However they are worded, all statements below give machine-learned estimates of the named method's results, not calculations or measurements. Some random noise has been added.

For the complex formed by F at the Si position and Sn at the Ge position (FSi–SnGe) in zinc blende SiGe (compositionally ordered alloy), the Eb (isolated defects minus complex) for neutral defects expected from ML-HSE06 is 1.1 eV.
With the ML-HSE06 functional, the association energy (energy cost of separating the pair) for neutral defects for substitutional Sc neighboring substitutional In in diamond cubic silicon works out to 0.6 eV.
For reference, the ML-HSE06 trap binding energy (last interstitial only, all species neutral, positive if trapped) for the defect in Si (elemental silicon) made by adding interstitial Ta to a vacancy with two Bi on neighbouring lattice sites is about 2.34 eV.
The E_bind (neutral pair from neutral constituents, > 0 is attractive) for Sb on Si's site next to interstitial C in diamond cubic Si (Fd-3m), according to ML-HSE06, is 0.67 eV.
Next is a defect pair of a substitutional Mo atom and a substitutional P atom in Si, where ML-HSE06 puts the association energy for neutral defects (positive means attraction) at about 1.84 eV.
The ML-HSE06 number for the binding energy of the complex (isolated defects minus complex) for neutral pair from neutral constituents of La on Si's site next to interstitial B in zinc-blende SiGe (F-43m, an ordered alloy) is 2.7 eV.
Within the ML-HSE06 approximation, the total cluster binding energy for a vacancy whose nearest neighbours include one Se and three S in silicon-I (remark: all defects neutral) takes the value 10.8 eV.
Applied to a defect pair of a phosphorus substitutional on silicon and an yttrium substitutional on germanium (P_{Si}–Y_{Ge}) in zinc-blende Si0.5Ge0.5 (F-43m, an ordered alloy), ML-HSE06 gives the E_bind (neutral defects, energy released on pairing) as about 2.4 eV.
For the complex formed when a single Mo interstitial joins a vacancy with one Sb on neighbouring lattice sites in diamond cubic elemental silicon (Fd3̄m) (remark: all defects neutral), the ML-HSE06 interstitial trapping energy is 2.9 eV.
The short answer is that the ML-HSE06 binding energy (positive if they attract) (between neutral defects) for the complex formed by tellurium at a substitutional site and tungsten at a substitutional site in diamond-cubic Ge is 1.44 eV.
At the ML-HSE06 level, the E_bind for neutral defects (isolated defects minus complex) for the Zn_i–H_Si complex in zincblende SiGe (ordered arrangement of the alloy atoms) is 4.12 eV.
The binding energy E_b (neutral pair from neutral constituents, positive = bound) for the Cu_i–Be_Ge center in zinc-blende SiGe (ordered alloy phase), according to ML-HSE06, is 1.8 eV.
Q: What is the ML-HSE06 interstitial binding energy (relative to the existing neutral cluster and a distant neutral interstitial, positive if bound) for C at an interstitial site added to a cluster of three Si substituted next to a vacancy in Ge? A: 5.12 eV.
[ML-HSE06] The vacancy-dopant cluster binding energy (amount by which the neutral cluster lies below all its isolated neutral parts) for a vacancy whose nearest neighbours include two Be and two As in Si is about 6.74 eV.
With exchange and correlation described by ML-HSE06, the neutral-interstitial binding energy for the Se3V complex in α-Ge after capturing the F_i defect is 1.9 eV.
For an interstitial Cr atom held at a vacancy with three Te on neighbouring lattice sites in Ge, the sequential binding energy (energy with which the preformed neutral cluster holds one further neutral interstitial) at the ML-HSE06 level of theory is 1.53 eV.
The predicted total binding energy for a monovacancy with one Si and three Sb substituted in its first shell in diamond-cubic Ge (Fd-3m) (remark: all defects neutral), using ML-HSE06, is 4.6 eV.
